{"formula": "magnesium thiogallate", "sg": "No. 164", "case": "S on the Ga site (SGa), at the chemical potential limit most favorable to the defect", "xc": "ML-r2SCAN with HSE06 band edges", "remark": "further charges may be stable", "defect formation energy at the valence band maximum (q = +2) [eV]": 1.18}